ML estimates for possibly hypothetical materials (not simulated directly)

Calculations on a vacant Sb site (Va(Sb)) in tetragonal ZnSnSb₂ [I4̄2d, tetragonal] with ML-HSE06 hybrid DFT (remark: further charges may be stable) yield a (0/-1) charge transition level above the VBM of 0.11 eV.